# Properties predicted by machine learning for materials that may not exist

When 1L α-In₂Se₃ (octahedral In down)/TaN(100) is calculated with ML-r2SCAN+rVV10, the rigid work of separation is 2.91 J/m2.
When amorphous 23.5Al₂O₃–40.7BaO–35.8CaO (mol%) is calculated with ML-r2SCAN+rVV10 (remark: a learned potential made the glass), the mass density ρm is 4.04 g cm⁻³.
We ran ML-DFT (r2SCAN) on Hf3Ni2AuAl3 (P-62m) and found that its plasma frequency is 2.88 eV.
We ran ML-DD-r2SCANH with spin-orbit coupling on Y₂Hf₇Mn₉O₁₉ (R3m) and found that its estimated band gap is 0.80 eV.